ML estimates for materials that may not exist (not first-principles results):

InTa3N6 (C2221) by ML-r2SCAN → high-frequency dielectric constant ε∞ 11.0
MgBeZnTe3 (I-42m), F at the Te position (FTe) by ML-HSE06 (remark: further charges may be stable) → (+/0) charge transition level above the VBM 1.66 eV
BiSc6S4 (0 0 1) (Cmcm) by ML-r2SCAN → workfunction 3.23 eV
C16H13ClO4 (P4/n) by ML-r²SCAN+rVV10 → CBM effective mass 7.9 mₑ
Cs2PtC2(10-10)/TlI(111) interface by ML-r²SCAN+rVV10 with HSE06 band edges → hole barrier from Cs2PtC2 into TlI 2.32 eV
KBaAmWO6 (F-43m) by ML-r2SCAN → ΔHf -2.80 eV atom⁻¹
Be2BPN4 (0 1 0) (Pmn21) by ML-r²SCAN+rVV10 → ionization potential 6.52 eV
B2Te9As6Se3 (C2/m) by ML-r²SCAN and r²SCAN+rVV10 → high-frequency dielectric constant ε∞ 19.3
SrPtCuAs2 (P4/nmm) by ML-r2SCAN → compression modulus 97 GPa
HoYO2S (P3m1), temperature: 300 by ML-r2SCAN → average lattice thermal conductivity κL at 300 K without isotope scattering (Boltzmann transport equation, r2SCAN) 14.7 W/mK
Mg2TaN3 (Cmc21) by ML-r2SCAN → electronic dielectric permittivity εel (r2SCAN meta-GGA) 4.86
MgZr2Sb2RhS (Pm) by ML-r2SCAN → G 43.0 GPa
Pt3Sn(111)/BaO-terminated cubic perovskite-structured BaZrO3(001) stack by ML-r²SCAN+rVV10 with HSE06 band edges → barrier height ΦBn 2.23 eV
Bi (elemental bismuth) (R-3m), isolated Ge impurity by ML-r²SCAN+rVV10 → enthalpy of solution from the pure element 0.67 eV
Ba2SrWO6 (R-3), Nb at the W position (NbW), in the growth that favours it most by ML-r²SCAN with HSE06 band edges (remark: further charges may be stable) → midgap formation energy 0.27 eV
SrGe4O9 (P321), Sr diffusing interstitially, ion charge: 2, path: the easiest by ML-HSE06 on a learned potential's paths → migration barrier 0.97 eV
C (P63/mmc), dilute Te solute by ML-r²SCAN+rVV10 → enthalpy of solution from the pure element 7.35 eV
ZnTaO3F (P-1), S on F's site by ML-r²SCAN with HSE06 band edges (remark: further charges may be stable) → (0/−) charge transition level above the VBM 2.74 eV
argyrodite-type Ag7TaS6 (Pc), F at the S position (FS) by ML-HSE06 (remark: further charges may be stable) → (+/0) charge transition level above the VBM 1.67 eV
YPt (1 1 1) (Pm-3m) by ML-PBEsol → workfunction 3.25 eV
AlP(110)/Mg3AsF3(100) [Pm-3m] interface by ML-r²SCAN+rVV10 with HSE06 band edges → hole barrier from AlP into Mg3AsF3 0.62 eV
C9H20O4S2 (0 0 1) (P-1), from the bulk band edges by ML-HSE06 → ionization potential 6.14 eV
SrScIn2 (P4/mmm) by ML-r2SCAN → plasma frequency 4.16 eV
CsKRuO4 (P21/m), at 300 K by ML-r2SCAN → lattice thermal conductivity without isotope scattering 0.59 W/mK
SnNi2O4 (Fd-3m) by ML-r²SCAN+U and HSE06 → εs 9.0
Bi2Se3(0001)/LaVO4(001) interface by ML-r²SCAN+rVV10 with HSE06 band edges → hole barrier from Bi2Se3 into LaVO4 2.53 eV
melt-quenched amorphous Si0.43Al0.29Mg0.28O1.575 by ML-HSE06 (remark: a learned potential made the glass) → estimated E_gap (incl. tail states) 5.41 eV
Ni2SbAs (0001) (P-6m2) by an ML model of the study of adsorption in HSE06+D4 (starting from r²SCAN's structures) → E_ads(Cl) from HSE06+D4 -1.08 eV
Ti2Bi2N (R-3m) by ML-r2SCAN → G 20.6 GPa
1L α-In2Se3 (tetrahedral In down) in contact with Ti(0001) by ML-r²SCAN+rVV10 → unrelaxed W_sep 6.12 J m⁻²
CaIr2B2 (Fddd), B vacancy migration, path: the easiest by ML-r²SCAN+rVV10 on a learned potential's paths → migration barrier 2.84 eV
ZnTe(001) covered by NbB2 by ML-r²SCAN with HSE06 band edges (remark: this method failed a lab check) → barrier height ΦBn 1.24 eV